compound & space group & system & theory & remark & result \\
\hline
Hg$_x$Cd$_{1-x}$S (x = 0.4375)/In$_{0.0625}$Al$_{0.9375}$As$_{0.5625}$Sb$_{0.4375}$ heterojunction, coherently strained to (001)-oriented InP & - & - & ML-HSE06 with spin–orbit coupling & this method failed a lab check & hole barrier from the first layer into the second -1.0 eV \\
crystalline Zr$_3$Hf–amorphous SiO$_2$ interface & - & - & ML-r2SCAN & a learned potential made the glass & unrelaxed work of separation 3.3 J/m² \\
melt-quenched amorphous Se$_{0.41}$Sb$_{0.4}$Si$_{0.13}$In$_{0.06}$ & - & - & ML-r²SCAN+rVV10 & a learned potential made the glass & formation energy -0.2 eV/atom \\
sodium calcium scandium oxide (Na$_2$CaSc$_2$O$_5$) & R3m, rhombohedral & - & ML-r2SCAN & - & shear modulus 67 GPa \\
CoSn–amorphous ZrO$_2$ interface & - & - & ML-r2SCAN & a learned potential made the glass & unrelaxed work of separation 0.4 J/m² \\
cesium potassium sulfide (CsKS) & Pnma, orthorhombic & - & ML-HSE06 & - & estimated band gap 3.5 eV \\
Ba6GeTe3S6 & R-3m & (10-14) surface, from the bulk band edges & ML-r²SCAN+rVV10 & - & ionization energy 4.2 eV \\
film of tetragonal InGaAs$_2$(100) [zincblende (110)] on antiferroelectric PbZrO$_3$(001) & - & - & ML-r²SCAN+rVV10 with HSE06 band edges & - & valence offset (film less substrate) 2.2 eV \\